Read every value below as a machine-learned estimate of what the stated method would give, not as a calculation or measurement. Some random noise has been added.

In the ML-estimated r2SCAN description of the W(110)/δ-MoN-type MoN(10-11) junction incorporating an amount of Ti equivalent to 1/4 ML (remark: not checked against measurements), the relaxed separation work is about 4.00 J/m².
Based on ML-estimated HSE06, the pairing energy (isolated neutral defects minus neutral pair, positive if bound) for S on the O sublattice and the Ru interstitial on neighbouring sites in Al2O3 (C2/m) is estimated at about 0.55 eV.
The binding energy (neutral pair relative to its separate neutral parts, positive if bound) for substitutional Ta on the Ge site and Sr on the Si sublattice on neighbouring sites in SiGe (F-43m), according to ML-estimated HSE06, is 2.9 eV.
In this work, the binding energy for the nearest-neighbour configuration of Ti on the Ge sublattice and Ni at an interstitial site in Ge (remark: all defects neutral) at the ML-estimated HSE06 level is 2.1 eV.
In the case of a defect pair in SiGe with the Ta-on-Ge substitution next to Be at a site normally held by Ge, the association energy (energy released on pairing, with all species neutral) from ML-estimated HSE06 is about 0.86 eV.
This section concerns Pb(001) on WSi2(110) (molybdenum disilicide structure) with P at a dose of 1.3e15 cm^-2 trapped beneath the film (remark: this method has passed no lab check, and failed one on pairs that react), whose work of separation (relaxed, with the impurity staying on whichever surface gives the lower energy) in ML-estimated r2SCAN+rVV10 is 0.7 J/m².
Within the ML-estimated HSE06 approximation, the total association energy (energy released when the vacancy and all dopants come together, all species neutral) for the dopant-decorated vacancy B2Te2V in silicon takes the value 7.42 eV.
In ML-estimated HSE06, the defect-defect binding energy associated with bixbyite Y2O3 with H at an interstitial site sitting right next to Mg substituting for Y (remark: all defects neutral) is 5.1 eV.
